Machine-learning estimates for real and hypothetical materials (not first-principles results).

| crystal | space group | case | theory | surface formation energy [J/m2] |
|---|---|---|---|---|
| Ba4Sr3Au | P4/mmm | (100) surface | ML-r2SCAN | 0.37 |
| SnFe<sub>2</sub>Se<sub>5</sub>(110) surface | P2<sub>1</sub>/c | - | ML-r2SCAN | 0.19 |
| In<sub>3</sub>Se<sub>4</sub>S(1-10) surface | P1 | - | ML-r2SCAN+rVV10 | 0.37 |
| CrInO<sub>3</sub>(140) surface | Pnma | - | ML-r2SCAN+U | 1.69 |
| AlCo<sub>2</sub>Y<sub>2</sub>(110) surface | C2/c | - | ML-r2SCAN | 1.38 |
| Zr6Rh7Ge16 | Fm-3m | (110) surface | ML-r2SCAN | 1.27 |
| Tc<sub>4</sub>Mo<sub>3</sub>Ta(110) surface | Im-3m | - | ML-r2SCAN | 2.83 |
| In2TeS | P63mc | (0001) surface | ML-r2SCAN+rVV10 | 0.12 |
| Ni<sub>4</sub>Cu<sub>3</sub>Co<sub>6</sub>Y<sub>9</sub>(210) surface | C2 | - | ML-PBEsol | 1.54 |
| In<sub>3</sub>La<sub>2</sub>Mg(010) surface | Cmcm | - | ML-r2SCAN | 0.76 |
| RhThB<sub>2</sub>(105) surface | I4/mmm | - | ML-r2SCAN+rVV10 | 1.88 |
| Fe<sub>5</sub>Si<sub>3</sub>(111) surface | Pbam | - | ML-r2SCAN | 1.91 |
| HfSi7O16 | Immm | (015) surface | ML-r2SCAN | 1.20 |
| RhBa<sub>6</sub>P<sub>2</sub>(10-1) surface | C2/m | - | ML-r2SCAN | 0.28 |
| SnBeMg<sub>11</sub>Ge<sub>11</sub>As<sub>24</sub>(100) surface | P1 | - | ML-r2SCAN | 0.72 |
| GaPt<sub>6</sub>Ni<sub>5</sub>(001) surface | Immm | - | ML-r2SCAN | 2.00 |